# Learned estimates of DFT results for materials that may not exist

With ML-r2SCAN meta-GGA, we obtain for Ca₂Sc₂Ag₂Se₃S₃ [#9] an E_form of -1.67 eV per atom.

With ML-r2SCAN+rVV10, we obtain for C₁₄H₁₄OSe [#2] an E_form of -0.05 eV per atom.